# Estimates from a network trained on simulations (not first-principles results)

Task: estimate the ML-r2SCAN with HSE06 band edges result for a native vanadium interstitial in monoclinic sodium vanadium oxide (NaVO₃) [Cm] (remark: further charges may be stable).
Answer: trap level E_t − E_v (+/0) 3.09 eV

Task: estimate the ML-DD-RSH-CAM result for a strontium-on-potassium substitution (Sr_K) in tetragonal KNaLaVO₅ [P4/nmm] (remark: further charges may be stable).
Answer: trap level E_t − E_v (+/0) 4.74 eV

Task: estimate the ML-HSE06 hybrid DFT result for a hydrogen-site vacancy (V_H) in monoclinic NaCuSiO₃(OH) [P2₁] (remark: further charges may be stable).
Answer: trap level E_t − E_v (+/0) 0.70 eV

Task: estimate the ML-r2SCAN with HSE06 band edges result for a native fluorine interstitial (Fᵢ) in monoclinic barium magnesium fluoride (Ba₂Mg₃F₁₀) [C2/m] (remark: further charges may be stable).
Answer: trap level E_t − E_v (+/0) 1.09 eV